Machine-learning estimates, not calculations

{"formula": "NbAu2(11-20)/Pb(100) interface", "xc": "ML-predicted r2SCAN+rVV10", "work of separation [J/m²]": 1.85}
{"formula": "WO2(100)–Na(110) interface", "xc": "ML-predicted r2SCAN+rVV10", "remark": "this method has passed no lab check, and failed one on pairs that react", "work of separation [J/m²]": 1.06}
{"formula": "ScB2(10-11)/Dy(10-11) interface", "xc": "ML-predicted r2SCAN+rVV10", "work of separation [J/m²]": 2.7}
{"formula": "I41md TaAs(103) on Pm-3m BaMoO3(110)", "xc": "ML-predicted r2SCAN+rVV10", "work of separation [J/m²]": 1.01}
{"formula": "Ni(110)/CrB(021) interface", "xc": "ML-predicted r2SCAN+rVV10", "work of separation [J/m²]": 5.82}
{"formula": "YZn(110)/WC(10-10) interface", "xc": "ML-predicted r2SCAN+rVV10", "work of separation [J/m²]": 3.5}
{"formula": "DyH2(111)/PtTe2(0001) interface", "xc": "ML-predicted r2SCAN+rVV10", "work of separation [J/m²]": 1.14}
{"formula": "LuIr2(100)/Nb3Ge(100) interface", "xc": "ML-predicted r2SCAN+rVV10", "work of separation [J/m²]": 5.27}
{"formula": "P63/mmc Ru(0001) on P63/mmc Mg(10-10)", "xc": "ML-predicted r2SCAN+rVV10", "work of separation [J/m²]": 2.93}
{"formula": "In(101)/Ta3B2(110) interface", "xc": "ML-predicted r2SCAN+rVV10", "work of separation [J/m²]": 3.12}
{"formula": "PtSe2(0001)/WS2(0001) interface", "xc": "ML-predicted r2SCAN+rVV10", "remark": "this method failed a lab check: work of separation", "work of separation [J/m²]": 0.31}
{"formula": "TiIr3(100)/Bi4Ge3O12(100) interface", "xc": "ML-predicted r2SCAN+rVV10", "remark": "this method failed a lab check: work of separation", "work of separation [J/m²]": 2.08}
{"formula": "Ag(100)/Rb2Se3(110) interface", "xc": "ML-predicted r2SCAN+rVV10", "remark": "this method failed a lab check: work of separation", "work of separation [J/m²]": 0.7}
{"formula": "MgBr2(0001)/Ag3PS4(010) interface", "xc": "ML-predicted r2SCAN+rVV10", "work of separation [J/m²]": 0.22}
{"formula": "Pnma Ru4Si3(001) on Pnma ZrGe(110)", "xc": "ML-predicted r2SCAN+rVV10", "work of separation [J/m²]": 3.4}
{"formula": "HfIr3(100)/CoSi2(110) interface", "xc": "ML-predicted r2SCAN+rVV10", "work of separation [J/m²]": 5.09}
{"formula": "Cu(111)/HfH2(101) interface", "xc": "ML-predicted r2SCAN+rVV10", "work of separation [J/m²]": 2.61}
{"formula": "bcc W(110)/ZnTe(110) interface", "xc": "ML-predicted r2SCAN+rVV10", "remark": "this method failed a lab check: work of separation", "work of separation [J/m²]": 1.8}
{"formula": "Ti2N(210)/CoSi(111) interface", "xc": "ML-predicted r2SCAN+rVV10", "work of separation [J/m²]": 4.41}
{"formula": "Pm-3m TmIn3(100) on Pnma MgB4(101)", "xc": "ML-predicted r2SCAN+rVV10", "remark": "this method failed a lab check: work of separation", "work of separation [J/m²]": 2.33}
{"formula": "RbDyO2(0001)/TiPtSn(110) interface", "xc": "ML-predicted r2SCAN+rVV10", "work of separation [J/m²]": 0.45}
{"formula": "Pnma NiGe(101) on Ibam Ba2ZnBi2(110)", "xc": "ML-predicted r2SCAN+rVV10", "remark": "this method failed a lab check: work of separation", "work of separation [J/m²]": 1.32}
{"formula": "Fd-3m LaPt2(110) on P63/mmc LiO(10-12)", "xc": "ML-predicted r2SCAN+rVV10", "remark": "this method failed a lab check: work of separation", "work of separation [J/m²]": 3.58}
{"formula": "HfIr3(100)/TiAlN2(001) [rock salt (100)] interface", "xc": "ML-predicted r2SCAN+rVV10", "work of separation [J/m²]": 3.98}